Calculated results with some random noise added

{"compound": "θ-Al2O3", "system": "one Mg atom in place of a host Al atom immediately neighbouring the H_i defect", "method": "approximate HSE06", "pair binding energy (Mg_Al(-1) + H_i(+1) → Mg_Al–H_i(0)) [eV]": 0.62}
{"compound": "periclase (MgO)", "system": "aluminum on the magnesium site paired with titanium replacing a magnesium atom", "method": "approximate HSE06", "energy gain upon Al_Mg(+1) + Ti_Mg(+2) → Al_Mg–Ti_Mg(+3) [eV]": -0.77}
{"compound": "monoclinic ZrO2", "space_group": "P21/c", "system": "Si_Zr-Ti_Zr pair", "method": "approximate HSE06", "binding energy associated with Si_Zr(0) + Ti_Zr(0) → Si_Zr–Ti_Zr(0) [eV]": 0.39}
{"compound": "diamond", "system": "As_C-S_C complex", "method": "approximate HSE06", "remark": "As_C–S_C(0) has rearranged away from the named sites; the host may rearrange around As_C–S_C(0)", "binding energy (Fermi level at mid-gap) [eV]": -0.84}
{"compound": "zinc-blende InP", "system": "phosphorus on the indium site next to a Zn_In substitution", "method": "approximate HSE06", "fixed-charge binding energy (q = 0) [eV]": 0.83}
{"compound": "ZrSiO4", "space_group": "I41/amd", "system": "nearest-neighbour pair of the O vacancy and the F-on-O substitution", "method": "approximate HSE06", "defect-pair binding energy for F_O(+1) + v_O(+2) → F_O–v_O(+3) [eV]": -0.16}
{"compound": "rutile SnO2", "space_group": "P42/mnm", "system": "nearest-neighbor pair of N at an O site and Al replacing a Sn atom", "method": "approximate HSE06", "remark": "N_O(+5) can rearrange into a lower defect; N_O(+5) may not be converged; the host may rearrange around N_O(+5)", "binding energy at E_F = the valence band's top [eV]": 4.07}
{"compound": "diamond cubic Si", "system": "Pt on Si's site next to interstitial Li", "method": "approximate HSE06", "neutral complex dissociation energy [eV]": 0.6}